Output of a DFT surrogate for materials that may not exist

* BiV2P7F24 [R3m], (11-20)-oriented surface: ML-r2SCAN+rVV10 ionization energy 5.42 eV
* Th3PuO8 [R-3m], (10-14) surface: ML-r2SCAN+U ionization energy 5.50 eV
* SiBCP [Pmn21], (230)-oriented surface: ML-r²SCAN ionization energy 5.35 eV
* Sr2TiO4 (distrontium titanate) [I4/mmm], (101)-oriented surface: ML-r2SCAN+rVV10 ionization energy 4.69 eV
* GeTi2O6 [Pbcn], (010)-oriented surface: ML-r2SCAN+rVV10 ionization energy 8.19 eV
* AlCrO3 [R-3], (01-12)-oriented surface: ML-r²SCAN ionization energy 5.36 eV
* LiCdBr3 [P21], (011)-oriented surface: ML-r2SCAN+D4 ionization energy 7.28 eV
* ZnAl2ZrN4 [C2], (110)-oriented surface: ML-r²SCAN ionization energy 5.01 eV
* Na2Ti2P2O9 [Pn-3m], (211)-oriented surface: ML-r²SCAN ionization energy 4.11 eV
* Lu2Si2O7 (lutetium disilicate) [P21/m], (001)-oriented surface: ML-r²SCAN ionization energy 6.73 eV
* SrLaO2Br [Cmcm], (111)-oriented surface: ML-r²SCAN ionization energy 4.77 eV
* K3TcO5 [P-3], (11-20)-oriented surface: ML-r²SCAN ionization energy 4.34 eV
* Sr2FeTaO6 [P21/c], (001) surface: ML-r²SCAN ionization energy 4.10 eV
* Cs2HfGe2O6 [R-3m], (01-18)-oriented surface: ML-r2SCAN+rVV10 ionization energy 4.05 eV
* NaZnP [P63/mmc], (10-11)-oriented surface: ML-r²SCAN ionization energy 3.63 eV
* ZnSc2O4 [P-1], (001)-oriented surface: ML-r²SCAN ionization energy 6.61 eV